Q: What does ML-r2SCAN give for DyInSn7Mo2Ru10 (Immm)?
A: The formation energy is -0.16 eV/atom.

Task: estimate the ML-r²SCAN+rVV10 result for C18H12N2S2 (C2).
Answer: formation energy 0.07 eV/atom

Q: What does ML-r²SCAN+rVV10 give for Fr2BiBr5 (I4mm)?
A: The formation energy is -1.46 eV/atom.

Task: estimate the ML-r²SCAN+rVV10 result for Sc3Ga2Bi2Se2 (Pmma).
Answer: formation energy -1.00 eV/atom